Machine-learning estimates, not calculations

With ML-predicted r²SCAN+rVV10, we obtain for MoSi2(101) with an YCo5(11-21) overlayer a work of separation per unit area of 4.03 J m-2.